| Crystal | Space group | System | Method | Result |
|---|---|---|---|---|
| CaPdSi | Pnma | - | ML-DFT (r2SCAN) | ε″ (interband, 3 eV) 8 |
| CaSiTeO6 | #149 | at T = 300 K | ML-DFT (r2SCAN) | phonon thermal conductivity parallel to c 7 W/m·K |
| Al10In4Ga10BrF | #160 | - | ML-DFT (r2SCAN) | mean atomic volume 20 Å^3/atom |
| intermetallic HfCoGa2 | #47 | - | ML-DFT (r2SCAN) | energetic preference for ferromagnetism over the lowest-lying alternative ordering -13 meV per magnetic atom |